Estimates, from a fitted model

# ML-estimated band gap [eV]; ML-estimated enthalpy of formation [eV/atom]; ML-estimated high-frequency dielectric constant; ML-estimated characteristic Debye temperature [kelvin]
terbium copper oxide TbCu2O4 is 1.0, -1.9, 7.3, 430
Ba6Ga2Ge0.3Sn0.7Se11 is 2.0, -1.7, 5.6, 190
Na2La2Ti3ZnO11 is 3.5, -3.1, 4.5, 490
CrBi2Cl2O11 is 3.0, -0.67, 4.0, 230
LiAs2I3O13 is 4.0, -0.9, 3.7, 290
LaBiFe1.94Ga0.06O6 is 2.2, -2.2, 6.1, 390
VNO is 1.3, -1.5, 8, 540
Cd4GeO0.04S5.96Co0.005 is 2.5, -0.68, 5.6, 220
potassium cobalt selenide KCoSe2 is 1.0, -0.73, 7.1, 220
Cs3GdSb2O8 is 3.9, -2.2, 3.2, 240
NaCPO is 3.5, -0.8, 3.0, 280
barium indium copper selenide Ba4InCuSe6 is 2.1, -1.7, 5.8, 200
LaSbTeSe2 is 0.58, -1.2, 17, 190
K3Ga3Si7Se20 is 2.8, -0.8, 5.4, 200
calcium titanium platinum oxide Ca4Ti3PtO12 is 2.3, -3.0, 5.6, 540
YPSe1.88O0.12S2 is 2.5, -1.2, 5.7, 230
LaSrAsO is 1.6, -2.5, 7.2, 280
RbAuCl3.73Br0.27 [C2/c] is 2.3, -1.0, 3.4, 120
Na5AgSi2S7 is 3.2, -1.1, 4.0, 280
Ag2ZnGeS2Se2 [Fmm2] is 1.9, -0.43, 6.7, 220
Br3Fe3O13Zn10 is 2.5, -1.6, 4.0, 330
potassium sodium bromide K0.04Na0.96Br is 7.0, -1.9, 2.6, 220
Li2SiSnS4 is 2.6, -1.0, 6.5, 300
Pb2SO is 1.1, -0.80, 10, 160
Ba3MgGe2O8 is 5.4, -2.8, 3.4, 380
Cs2GeAg1.98Na0.02S4 is 2.9, -0.8, 4.5, 170
gallium phosphide Ga0.85P0.15 is 0.9, -0.13, 17, 290
LaHCl2 is 6.0, -2.2, 3.7, 240
lithium indium gallium telluride LiIn0.86Ga0.14Te2 is 1.8, -0.69, 6.3, 180
sodium lithium silver selenide Na2Li2Ag2Se6 is 1.5, -0.72, 6.4, 180
manganese nickel molybdenum oxide Mn0.5Ni0.5MoO4 [Cmcm] is 2.2, -1.9, 4.2, 370
Cu3Bi5.95Sc0.05S10I is 0.74, -0.38, 12, 200